formula  space group  functional  bare plasma frequency ωpl [eV]
Zr8Ga2C3N3  No. 164  ML-r2SCAN meta-GGA  2.71
Mg3Pd3Ge2Si  P-62m  ML-r2SCAN meta-GGA  5.01
TaMnFeIn  F-43m  ML-r2SCAN meta-GGA  3.05
Yb2Ni7  No. 10  ML-r2SCAN meta-GGA  2.73
Tc3Au2  No. 129  ML-r2SCAN meta-GGA  4.96
Sr2PdCuN  P4/mmm  ML-r2SCAN meta-GGA  2.57
Sr2RhCl4  No. 142  ML-r2SCAN meta-GGA  1.28
Zr2CoAg  No. 123  ML-r2SCAN meta-GGA  3.69
Sc4Mn6NiPd  P6/mmm  ML-r2SCAN meta-GGA  2.07
Sc4ZnCu2Ir2Pt  No. 164  ML-r2SCAN meta-GGA  3.87
LaRh2Sn  No. 59  ML-r2SCAN meta-GGA  3.42
CuNi3As4PdRu3  No. 166  ML-r2SCAN meta-GGA  3.69
Pt12Ga3Sb  No. 6  ML-r2SCAN meta-GGA  2.50
W6AuGe  Pm-3  ML-r2SCAN meta-GGA  4.30
IrAgGaAs  Cmme  ML-r2SCAN meta-GGA  2.42
NbIn5Ag2Se9  No. 8  ML-r2SCAN+rVV10  0.77
Ca7Pb3O2  No. 65  ML-r2SCAN meta-GGA  2.28
Ga2Co7Ge4Rh2  No. 63  ML-r2SCAN meta-GGA  3.38
SrMgNiGa  R3m  ML-r2SCAN meta-GGA  4.60
La2Ir4V5  Fmmm  ML-r2SCAN meta-GGA  2.48
Ca2YbTe3  No. 164  ML-r2SCAN+rVV10  0.59
TaNi2  No. 148  ML-r2SCAN meta-GGA  2.78
La2Pd2NiAs  No. 187  ML-r2SCAN meta-GGA  2.89
Sc32GaSn7Ru16Pt8  No. 164  ML-r2SCAN meta-GGA  2.69